Pt5MnTi6 [Cmmm, No. 65] was studied in ML-r2SCAN, where its predicted band gap with spin-orbit coupling equals 0.0 eV.